Calculated results with some random noise added

formula & space group & case & theory & remark & result \\
\hline
bixbyite Sc2O3 & - & N at a site normally held by O with Al at a site normally held by Sc as its nearest neighbour & approximate HSE06 & - & binding energy (positive if they attract) (Al_Sc(0) + N_O(-1) → Al_Sc–N_O(-1)) -0.13 eV \\
α-Al2O3 & - & complex of substitutional carbon on the oxygen sublattice and titanium substituting for aluminum & approximate HSE06 & - & binding energy (positive if they attract) (C_O(0) + Ti_Al(+1) → C_O–Ti_Al(+1)) 0.42 eV \\
4H-SiC & - & extra F atom between lattice sites as a nearest neighbour of F at a site normally held by C & approximate HSE06 & at or just beyond a band edge in HSE06 & transition level above valence band (0/-1) 3.23 eV \\
HfO2 & P21/c & Cu interstitial [+2], monoclinic, unpaired electrons: 1 & approximate r2SCAN & - & hopping barrier for long-range diffusion (in all three dimensions) 3.79 eV \\
diamond & - & Sn on the C sublattice immediately neighbouring the As-on-C substitution & approximate HSE06 & As_C–Sn_C(+1) may not be converged; As_C–Sn_C(0) may not be converged & energy of the +1/0 transition above the valence band top 4.67 eV \\
monoclinic ZrO2 & - & Si on the Zr sublattice and the Si-on-Zr substitution side by side & approximate HSE06 & - & binding energy at E_F = mid-gap 1.11 eV \\
wurtzite GaN & P63mc & one Cd atom in place of a host Ga atom and a vacancy left by a missing Ga atom side by side & approximate HSE06 & Cd_Ga–v_Ga can rearrange into a lower defect & -2/-3 level below the conduction band minimum 1.04 eV \\
c-Si & - & In on Si's site next to Pt on Si's site & approximate HSE06 & - & binding energy at E_F = the conduction band's bottom 0 eV \\
rock-salt MgO & - & B substituting for Mg paired with N substituting for O & approximate HSE06 & B_Mg–N_O(+4) has rearranged away from the named sites; B_Mg–N_O(+4) may not be converged & binding energy of the pair in charge state +4 3.61 eV \\
crystalline InGaZnO4, with Ga and Zn ordered in rows & - & nearest-neighbor pair of a W_In substitution and Sn substituting for Ga & approximate HSE06 & Sn_Ga–W_In(+4) can rearrange into a lower defect; Sn_Ga–W_In(+4) may not be converged; W_In(+3) may not be converged & Fermi-level-dependent binding energy at the valence band's top -1.17 eV \\
CoSi2 & - & Mn_Co bound to a nearest-neighbour Co vacancy, fluorite-type & approximate r2SCAN & The search reached its limit of time before it had tried every likely hop, so a lower path is likelier than usual & hopping barrier for long-range diffusion (at least along [0 1 1]) 2.39 eV \\
bulk 2H-MoS2 & - & vacant S site next to the Se_S substitutional defect & approximate HSE06 & Se_S–v_S(-1) has its parts in two layers & binding energy (positive if they attract) (Se_S(0) + v_S(-1) → Se_S–v_S(-1)) -0.04 eV \\
hexagonal La2O3 & P-3m1 & nearest-neighbor pair of a vacant La site and N at an O site & approximate HSE06 & the host may rearrange around N_O–v_La(0); the host may rearrange around N_O(+3); N_O(+3) may not be converged & association energy for N_O(+3) + v_La(-3) → N_O–v_La(0) 2.49 eV \\
rutile TiO2 & - & V_O-H_i pair & approximate HSE06 & sensitive to the host's soft mode; the atom fills the vacancy & binding energy (positive if they attract) (between neutral defects) 0.84 eV \\
zinc-blende GaP & - & Mg_Ga substitution next to Zn on the Ga site & approximate HSE06 & - & energy released by the reaction Mg_Ga(-1) + Zn_Ga(-1) → Mg_Ga–Zn_Ga(-2) -0.39 eV \\
cubic In2O3 & - & Zr_In-Zr_In complex & approximate HSE06 & - & binding energy associated with Zr_In(+1) + Zr_In(+1) → Zr_In–Zr_In(+2) -0.21 eV \\
HfZrO4 & Pc & C_O substitution paired with Ti at a Hf site, an ordered alloy & approximate HSE06 & - & binding energy (positive if they attract) (between neutral defects) 1.22 eV \\
β-Ga2O3 & - & nearest-neighbor pair of a Si_Ga substitution and a Ca_Ga substitution & approximate HSE06 & - & fixed-charge binding energy (q = 0) 0.09 eV \\
BAs & F-43m & P_As-V_As pair with charge -1, zinc-blende, unpaired electrons: 2 & approximate r2SCAN & In r2SCAN the search met a form with two or more host atoms on other elements' sites, 4.1 eV under the path's top & energy barrier for diffusion (excluding formation) (in all three dimensions) 6.8 eV \\
wurtzite BeO & P63mc & extra H atom between lattice sites paired with Li occupying one Be site at nearest-neighbour distance & approximate HSE06 & - & binding energy with the Fermi level at the valence band's top 0.15 eV \\
tetragonal SrTiO3 & I4/mcm & Na on Sr's site next to Sc on Ti's site & approximate HSE06 & sensitive to the host's soft mode; the perfect host can distort, which the reference lacks; the host may rearrange around Na_Sr–Sc_Ti(0) & transition level above valence band (0/-2) 1.13 eV \\
orthorhombic Si2N2O & - & H interstitial next to one C atom in place of a host N atom & approximate HSE06 & C_N–H_i(-2) is lower with its parts further apart & binding energy (positive if they attract) (C_N(-1) + H_i(-1) → C_N–H_i(-2)) -0.91 eV \\
α-quartz SiO2 & - & As_Si-Sn_Si pair & approximate HSE06 & - & binding energy (positive if they attract) (between neutral defects) -0.23 eV \\
wurtzite AlN & - & Ga on Al's site next to Zr on Al's site & approximate HSE06 & - & charge-neutral pair binding energy -0.38 eV \\
SiGe, ordered as zinc blende (the real alloy is random) & - & nearest-neighbor pair of an extra, interstitial O atom and a Ge vacancy & approximate HSE06 & v_Ge–O_i can rearrange into a lower defect; v_Ge(0) can rearrange into a lower defect & association energy for v_Ge(0) + O_i(0) → v_Ge–O_i(0) 2.45 eV \\
2H-WSe2 & - & O on Se's site next to interstitial H & approximate HSE06 & - & binding energy associated with O_Se(0) + H_i(0) → O_Se–H_i(0) 0.1 eV \\
bcc wolfram & Im-3m, no. 229 & vanadium–vacancy pair moving on the W sublattice & approximate r²SCAN & - & ΔEm for 3D migration 2.29 eV \\
fluorite CaF2 & - & La on Ca's site next to interstitial F & approximate HSE06 & the host may rearrange around La_Ca–F_i(-1) & binding energy associated with La_Ca(0) + F_i(-1) → La_Ca–F_i(-1) 0.15 eV \\
BN & F-43m & S at a site normally held by N immediately neighbouring O on the N sublattice & approximate HSE06 & - & binding energy of the complex formed via O_N(+1) + S_N(+1) → O_N–S_N(+2) -0.84 eV \\
zinc-blende GaAs & - & Si on Ga's site next to Sn on Ga's site & approximate HSE06 & at or just beyond a band edge in HSE06 & ε(+2/+1) referenced to the valence band edge 1.53 eV \\
ZB InP & - & P vacancy & approximate HSE06 & - & ε(+1/-1) referenced to the valence band edge 0.61 eV \\
zinc-blende AlAs & - & nearest-neighbour pair of an empty As lattice site and O at a site normally held by As & approximate HSE06 & the host may rearrange around O_As–v_As(+1); O_As–v_As can rearrange into a lower defect & binding energy (attraction positive) for O_As(+1) + v_As(0) → O_As–v_As(+1) 1.13 eV \\